crystal & symmetry & method & remark & maximum zone-center phonon frequency (no LO-TO splitting) [cm-1] \\
\hline
NbAsF$_{10}$ & P$\bar{1}$ & ML-r²SCAN+rVV10 & without LO-TO splitting & 823 \\